crystal, space group, system, functional, remark, transition level above valence band (0/-1) [eV]
Ga2O7Si2, "P-1, no. 2", O vacancy, ML-HSE06, further charges may be stable, 5.5